CaTa3S6 (calcium tantalum sulfide) (space group P63/mcm) / ML-r²SCAN / estimated band-gap energy 0.0 eV
MgGaAlO4 (magnesium gallium aluminum oxide) (space group P4122), (110)-oriented surface / ML-r2SCAN+U / ionisation energy 6.4 eV
tetragonal Cu2WS4 (001)/SiO2 (100) [I-42d] interface, fit 2 / ML-r2SCAN+rVV10 with HSE06 band edges / valence band discontinuity ΔEv (positive if higher in Cu2WS4) 3.7 eV
Cm AlGa3N4(010) [wurtzite (11-20)] on Fm-3m K2O(110) / ML-r2SCAN+rVV10 with HSE06 band edges / valence band discontinuity ΔEv (positive if higher in AlGa3N4) 0.2 eV